ML estimates for known or invented materials (not calculations).

| Crystal | Space group | Method | Remark | Result |
|---|---|---|---|---|
| bilayer CrTe2 | - | ML-r²SCAN+rVV10 | this method failed a lab check | work of separation 0.51 J m⁻² |
| melt-quenched amorphous Al93Fe7 (density 2.321 g/cm³) | - | ML-r2SCAN | a learned potential made the glass | ε_s 17 |
| Zr36H30N4 | P-1, no. 2 | ML-HSE06 | - | predicted band-gap energy 0.0 eV |
| glassy 75SiO2–22.5Y2O3–2.5Al2O3 (mol%) | - | ML-r²SCAN+rVV10 | a learned potential made the glass | elastic modulus 85 GPa |